Estimated by a model fitted to DFT

orthorhombic W2C(010) with a cubic NdCd(100) overlayer by ML-r2SCAN+rVV10 → separation work 3.84 J/m²
P4/nmm NdOBr(001) on P4/nmm ThOTe(001) by ML-r2SCAN+rVV10 → separation work 0.39 J/m²